Learned estimates of DFT results for real and hypothetical materials.

formula	symmetry	method	estimated band gap [eV]
PtRhF₆	C2	ML-HSE06	2.3
RbTlSnS₃	Cmcm	ML-HSE06	2.0
La₂YSc₃H₆O₆	P1̄	an ML model of an optimally tuned hybrid with spin-orbit coupling	4.6
Sr₂Ta₃Al₇O₂₀	I4₁md	ML-HSE06	5.2
Ca4PbTi3O12	P4/m	ML-HSE06	3.4
Cr2Zr3Ge2	R3m	ML-HSE06	0.0
RbCuGaF₆	C2	ML-HSE06	4.8
Na8Tl2HI3Br10	Cm	ML-HSE06	3.1
BeGa2GeN4	Pmn21	ML-DD-RSH-CAM with spin-orbit coupling	4.7
NaCaMnO4	Cmcm	ML-GW (G₀W₀@r2SCAN)	4.0
K₂InCl₃	Pmmn	ML-HSE06	3.7
AsPO₄	P2₁/m	ML-HSE06	6.2
LaTiO₃Cl	C2/m	ML-HSE06	5.0
C₈N₇ClO₂Fe	P1̄	ML-HSE06	2.8
Al₄Mn₃Cr(PO₄)₄	Pm	ML-HSE06	3.3
C₁₃H₁₅BrO₄	P1	ML-HSE06	4.6